ML estimates for real and hypothetical materials.

Calculations on the (021) surface of Ba3MoN4 [Pbca] with ML-DFT (r2SCAN) yield an E_vac − E_VBM of 2.33 eV.
Calculations on the (101) surface of Li3AlGa16N18 [P-4m2] with ML-DFT (r2SCAN) yield an E_vac − E_VBM of 5.26 eV.
Calculations on the (101) tetragonal NaTaN₂ surface [I-42d, #122] with ML-DFT (r2SCAN) yield an E_vac − E_VBM of 3.76 eV.
Calculations on the (100) surface of AgAlSnSe4 [I-4] with ML-r²SCAN+rVV10 yield an E_vac − E_VBM of 6.03 eV.